# Surrogate-model predictions for real and hypothetical materials (not calculations)

[ML-r²SCAN] Bi2Pd5Sc (P3m1, trigonal): interband ε2 at 0.75 eV = 45.4
[ML-r²SCAN] Ba2Ga3Ir4Sn (P-4m2, tetragonal): interband ε2 at 0.75 eV = 36.3
[ML-r²SCAN] Cu2SnTi (P4/nmm, tetragonal): interband ε2 at 0.75 eV = 33.4
[ML-r²SCAN] La3Mg3Y2 (Immm, orthorhombic): interband ε2 at 0.75 eV = 43.9
[ML-r²SCAN] PaMoP (P-62m): interband ε2 at 0.75 eV = 42.6
[ML-r²SCAN] Al6BaCu4 (P-6m2, hexagonal): interband ε2 at 0.75 eV = 68
[ML-r²SCAN] Al3HfPdRh2Zr2 (Amm2, orthorhombic): interband ε2 at 0.75 eV = 28.7
[ML-r²SCAN+rVV10] AgS2Se4 (P-1, triclinic): interband ε2 at 0.75 eV = 7.7